Estimated by a model fitted to DFT

ML-r²SCAN+rVV10 gives Yb (100) on Pd4Se (110) a W_sep of 3.5 J/m². ML-r²SCAN+rVV10 predicts that ZnWO4 (010) on GaAsO4 (01-12) has a W_sep of 0.6 J/m². ML-r²SCAN+rVV10 predicts that SmSI (0001) on Na2HgO2 (001) has a W_sep of 0.2 J/m². ML-r²SCAN+rVV10 predicts that P63/mmc Zr(0001) on P4/mcc TaTe4(110) has a W_sep of 2.4 J/m².